A fitted model's guesses for real and hypothetical materials (not first-principles results)

According to ML-r2SCAN, quasi-harmonic to first order, Sc$_4$ZnSi$_2$Ag [C2/m] has an α$_V$/3 at 300 K (r2SCAN) of 12.0 ×10⁻⁶ K⁻¹. According to ML-r2SCAN on a learned potential's paths, S diffusion via vacancies in CaCd(SO$_4$)$_2$ [I$\bar{4}$m2] (ion charge: 2, path: the easiest) has a migration energy barrier of 1.90 eV. According to ML-r2SCAN+rVV10, the (10-10) surface of HgSe [P6222] has a VBM depth below vacuum of 5.66 eV. According to ML-r2SCAN with HSE06 band edges, the C$_{O}$ defect in barium orthostannate (Ba$_2$SnO$_4$) [I4/mmm] (remark: further charges may be stable) has an acceptor ionization energy (0/1-) of 2.96 eV. At the ML-r2SCAN+rVV10 level, the (102) surface plane of Lu$_4$Hf$_9$Sc$_5$Te$_3$ [C2/m] shows an electron work function of 3.44 eV. At the ML-HSE06+SOC level, the junction between InAs$_{0.625}$P$_{0.375}$ and GaSb (substrate: GaAs(001)) (remark: this method failed a lab check) shows a conduction band lineup (GaSb measured from InAs$_{0.625}$P$_{0.375}$) of 0.59 eV. At the ML-HSE06 level, CsNbH6 [R-3] shows an optical dielectric constant of 3.32. At the ML-r2SCAN+rVV10 level, Sc$_{14}$Tl$_2$Ag$_{14}$Te$_{22}$S$_7$ [R32] shows a ΔH$_f$ of -1.01 eV atom⁻¹. At the ML-r²SCAN level, ScZnGa [P6$_3$mc] (remark: without LO-TO splitting) shows an ω$_{max}$(Γ) of 270 cm^-1. According to ML-r²SCAN, Ca$_2$ZnSb$_2$ [Ibam] has a Tr(κ$_L$)/3 of the isotopically pure material at 300 K (BTE, r2SCAN functional) of 1.75 W m-1 K-1. According to ML-HSE06, Ga$_4$Mg$_3$WO$_8$ [R$\bar{3}$m] has a predicted bandgap of 0.00 eV. According to ML-r2SCAN with HSE06 band edges, the V$_{O}$ defect in aluminum tetraoxycarbide (Al$_4$CO$_4$) [Cmc2$_1$] (remark: further charges may be stable) has a (1+/0) level relative to the valence band maximum of 2.24 eV. At the ML-r²SCAN level, TiN in contact with BP(110) shows a specific interfacial energy of 2.39 J/m^2. At the ML-HSE06 level, SrLa$_4$Ti$_4$O$_{15}$ [P3c1] (remark: without LO-TO splitting) shows an ω$_{max}$(Γ) of 813 cm^-1. According to ML-r2SCAN+rVV10 with HSE06 band edges, an orthorhombic FeAl$_6$(001) contact to cubic BAs(110) (remark: this method failed a lab check) has an n-type SBH of 1.42 eV. According to ML-r²SCAN, UAgIn4 [Cmcm] has a Drude plasma energy ħΩ_p of 3.16 eV. According to ML-r2SCAN+rVV10, P-3m1 Pr2O2S(01-11) on Fd-3m MgAl2O4(100) (remark: this method failed a lab check) has an ideal work of separation (W$_{sep}$) of 1.81 J/m^2. According to ML-r²SCAN, the (211) surface plane of Ba$_2$LaAsO$_6$ [Pnma] (from the bulk band edges) has a VBM depth below vacuum of 5.60 eV. At the ML-r²SCAN level, a-B$_{34}$Fe$_{23}$Ta$_9$Ti$_{34}$ (remark: a learned potential made the glass; the modulus is about 15% above a fully relaxed glass's) shows a Young's modulus of elasticity of 193 GPa. At the ML-r2SCAN+rVV10 level, non-crystalline Ta$_{0.62}$Hf$_{0.38}$O$_{2.31}$ (remark: a learned potential made the glass) shows a mass per unit volume of 8.25 g cm⁻³. According to ML-r²SCAN, amorphous Sn63In20Zn11Hf6 oxide (remark: a learned potential made the glass) has a zero-frequency dielectric constant of 15.3. According to ML-r2SCAN+rVV10, monoclinic Pd$_7$Se$_2$(100) covered by skutterudite IrSb$_3$(110) (remark: this method failed a lab check) has an ideal work of separation (W$_{sep}$) of 2.37 J/m^2. At the ML-r2SCAN+rVV10 level, a film of Pt$_3$Sn(111) on YF$_3$(001) (β-YF3 type) (remark: this method failed a lab check) shows a separation work of 0.65 J/m^2. At the ML-r2SCAN+rVV10 with HSE06 band edges level, cubic GaP(110)/tetragonal ZrO$_2$(100) shows a valence band lineup (GaP measured from ZrO$_2$) of 3.40 eV. At the ML-r²SCAN level, the (001) surface plane of ZrAg$_2$Au [I$\bar{4}$m2] shows an electron work function of 4.28 eV. At the ML-r²SCAN level, the (114) surface plane of Nb$_5$V$_3$AgSn$_4$S$_{28}$ [I4/mmm] shows a surface energy of 0.22 J/m^2. According to ML-r2SCAN+rVV10, non-crystalline Ge$_8$Se$_{83}$Si$_9$ (remark: a learned potential made the glass) has a ΔE$_f$ of -0.12 eV atom⁻¹. At the ML-r2SCAN on a learned potential's paths level, Au diffusion via vacancies in AuInCr$_4$S$_8$ [F$\bar{4}$3m] (ion charge: 1, path: the easiest) shows a migration energy barrier of 1.18 eV. At the ML-r²SCAN level, ZrNi in contact with AlGaN$_2$(000$\bar{1}$) shows a specific interfacial energy of -0.38 J/m^2. According to ML-r²SCAN, LuSi on In2AsP(110) has a specific interfacial energy of -0.19 J/m^2. According to ML-r²SCAN, LaCeNbS$_6$ [P31m] has an optical dielectric constant of 9.8. According to ML-r²SCAN, MgPt$_3$Re$_2$ [Cmmm] has a G of 128 GPa.